Values estimated by a neural network for materials that may not exist.

When Pm-3m ScPt(110) on a Fd-3m ZnAl2O4(110) substrate is calculated with ML-r2SCAN+rVV10 with HSE06 band edges (remark: this method failed a lab check), the electron barrier is 2.25 eV.
When Pnma Ru4Si3(001) on a F-43m CdTe(110) substrate is calculated with ML-r2SCAN+rVV10 with HSE06 band edges (remark: this method failed a lab check), the electron barrier is 0.15 eV.
We ran ML-r2SCAN+rVV10 with HSE06 band edges on Fm-3m Ca(111) on F-43m BeS(110) (remark: this method failed a lab check) and found that its electron barrier is 0.94 eV.
We ran ML-r2SCAN+rVV10 with HSE06 band edges on Fm-3m Pt(111) on an Immm Rb2PtS2(001) substrate (remark: this method failed a lab check) and found that its electron barrier is 1.95 eV.
When P6422 TaSi2(10-10) on a P-4m2 AlGaAs2(001) [zincblende (100)] substrate is calculated with ML-r2SCAN+rVV10 with HSE06 band edges (remark: this method failed a lab check), the electron barrier is 0.99 eV.
When Pbcn V2C(010) on a Pnma CaZrO3(010) substrate is calculated with ML-r2SCAN+rVV10 with HSE06 band edges (remark: this method failed a lab check), the electron barrier is 1.44 eV.
When Pm-3m BaNbO3(100) on a C2/m Ga4GeO8(20-1) substrate is calculated with ML-r2SCAN+rVV10 with HSE06 band edges (remark: this method failed a lab check), the electron barrier is 0.04 eV.
When Fm-3m ZrB12(110) on an I-4 ZnIn2Se4(100) substrate is calculated with ML-r2SCAN+rVV10 with HSE06 band edges (remark: this method failed a lab check), the electron barrier is 0.64 eV.
When P6/mmm TaB2(0001) on a Fd-3m Ge(111) substrate is calculated with ML-r2SCAN+rVV10 with HSE06 band edges (remark: this method failed a lab check), the electron barrier is 0.60 eV.
We ran ML-r2SCAN+rVV10 with HSE06 band edges on P63/mmc Ti2GaN(0001) on a P2/c YTaO4(001) substrate (remark: this method failed a lab check) and found that its electron barrier is 1.08 eV.
When P63/mmc Zr(10-11) on a C2/m As2Te3(100) substrate is calculated with ML-r2SCAN+rVV10 with HSE06 band edges (remark: this method failed a lab check), the electron barrier is 0.25 eV.
We ran ML-r2SCAN+rVV10 with HSE06 band edges on Pnma SrRuO3(010) on a P-4m2 Si3Ge(112) [diamond structure (110)] substrate (remark: this method failed a lab check) and found that its electron barrier is 0.50 eV.